# Learned estimates of DFT results for real and hypothetical materials

[ML-DD-RSH-CAM] orthorhombic Ru1 Te2 (space group Pnnm), As_Te (remark: further charges may be stable): transition level above valence band (0/-1) = 0.00 eV
[ML-r2SCAN+rVV10 with HSE06 band edges] hexagonal Ba1 Sb2 Te4 (space group P63mc), Nd_Te (remark: further charges may be stable; 4f levels left out): transition level above valence band (0/-1) = 0.44 eV